# Properties predicted by machine learning for materials that may not exist (not first-principles results)

trigonal SiTe2 (10-10)/orthorhombic Sb2Se3 (101) by ML-r2SCAN+rVV10 with HSE06 band edges (remark: this method failed a lab check) → electron barrier 0.43 eV
AgCd2GaTe4 (No. 121), Ag vacancy (V_Ag), in the growth that favours it most by ML-r2SCAN+rVV10 with HSE06 band edges (remark: further charges may be stable) → formation energy with Fermi level in mid gap 0.09 eV
crystalline TiW–amorphous HfSiO4 interface, interfacial oxygen 4.5 nm⁻² by ML-DFT (r2SCAN) (remark: a learned potential made the glass) → unrelaxed work of separation 2.12 J/m²
RbNa2FeCl3 (Pnma), (001) surface by ML-r2SCAN+U → surface energy 0.20 J/m²
Be2Cu2HgGeS6 (P21/c) by ML-DFT (r2SCAN) → shear modulus 33.8 GPa
LiBaAl3N4 (No. 84) by ML-hybrid DFT (HSE06) → estimated band gap 3.51 eV
Ti5N6 (P63/mcm), (11-20) surface by ML-DFT (r2SCAN) → surface energy 1.83 J/m²
Hf4Nb2Cr3S12 (No. 121) by ML-DFT (r2SCAN) → bulk modulus 85 GPa
crystalline W3AlN4–amorphous Al2O3 interface by ML-DFT (r2SCAN) (remark: a learned potential made the glass) → unrelaxed work of separation 1.80 J/m²
amorphous SiO2/HfO2 with an oxide layer of 75% Al and 25% B by ML-DFT (r2SCAN) (remark: a learned potential made the glass; this method failed a lab check; the HfO2 is largely crystalline) → threshold shift 0.136 V
Ga2SiAgPd4Pt4 (No. 139) by ML-DFT (r2SCAN) → shear modulus 56 GPa
4H-SiC channel with an amorphous B0.8Sn0.2O1.6 dielectric by ML-r2SCAN with hybrid band edges (remark: a learned potential made the glass; this method failed a lab check) → electron barrier 1.04 eV
InP3 on Ge(111) by ML-DFT (r2SCAN) → interface energy 0.58 J/m²
Mg5TeSe3S (No. 166) by ML-r2SCAN+rVV10 → mean electron mass 0.32 electron masses
amorphous Y58Ta24Zr18 oxide by ML-r2SCAN with HSE06's shift (remark: a learned potential made the glass; this method failed a lab check) → estimated Tauc gap 5.07 eV
C12H8P8 (No. 2) by ML-DFT (r2SCAN) → electronic permittivity by r2SCAN 4.52